ML-r²SCAN+rVV10, quasi-harmonic to first order predicts that AsGaLi [P$\bar{3}$m1, #164] has an α$_{V}$/3 at 300 K (r2SCAN) of 15.6 ppm/°C.

ML-r²SCAN, quasi-harmonic to first order gives Cu$_{4}$Li$_{2}$S$_{3}$ [C2/m, #12] an α$_{V}$/3 at 300 K (r2SCAN) of 23.5 ppm/°C.

ML-r²SCAN gives CGaY$_{2}$ [P6$_{3}$/mmc, #194] an orientation-averaged linear expansion coefficient α(300 K) of 10.6 ppm/°C.

ML-r²SCAN+rVV10, quasi-harmonic to first order gives Al$_{3}$S$_{2}$Tl$_{2}$ [R$\bar{3}$m, #166] an α$_{V}$/3 at 300 K (r2SCAN) of 19.3 ppm/°C.

ML-r²SCAN, quasi-harmonic to first order gives Ge$_{11}$La$_{6}$Nb$_{18}$ [Immm, #71] an α$_{V}$/3 at 300 K (r2SCAN) of 8.1 ppm/°C.

ML-r²SCAN gives CrGaNi$_{6}$ [P4/mmm, #123] an orientation-averaged linear expansion coefficient α(300 K) of 11.4 ppm/°C.

ML-r²SCAN predicts that Bi$_{2}$CaCr$_{2}$ [I4/mmm, #139] has an orientation-averaged linear expansion coefficient α(300 K) of 18.5 ppm/°C.

ML-r²SCAN predicts that Al$_{3}$Co$_{20}$Sb$_{6}$ [Fm$\bar{3}$m, #225] has an orientation-averaged linear expansion coefficient α(300 K) of 14.7 ppm/°C.

ML-r²SCAN gives AlC$_{2}$Ti [P4/mmm, #123] an orientation-averaged linear expansion coefficient α(300 K) of 8.1 ppm/°C.

ML-r²SCAN predicts that C$_{2}$LaLiO$_{6}$ [Imm2, #44] has an orientation-averaged linear expansion coefficient α(300 K) of 13.2 ppm/°C.

ML-r²SCAN, quasi-harmonic to first order predicts that Li2MgCuAs2O8 [P21] has an α$_{V}$/3 at 300 K (r2SCAN) of 11.1 ppm/°C.

ML-r²SCAN gives Ti5Ga6 [Cmmm] an orientation-averaged linear expansion coefficient α(300 K) of 10.9 ppm/°C.

ML-r²SCAN, quasi-harmonic to first order gives Ge$_{2}$InIrRh [P$\bar{6}$2c, #190] an α$_{V}$/3 at 300 K (r2SCAN) of 10.2 ppm/°C.

ML-r²SCAN gives Al$_{3}$Ir [P$\bar{4}$m2, #115] an orientation-averaged linear expansion coefficient α(300 K) of 8.0 ppm/°C.

ML-r²SCAN+rVV10, quasi-harmonic to first order predicts that AuCsTe$_{4}$ [P2$_{1}$2$_{1}$2$_{1}$, #19] has an α$_{V}$/3 at 300 K (r2SCAN) of 23.5 ppm/°C.

ML-r²SCAN, quasi-harmonic to first order gives Al$_{2}$BeO$_{4}$ [R$\bar{3}$, #148] an α$_{V}$/3 at 300 K (r2SCAN) of 1.5 ppm/°C.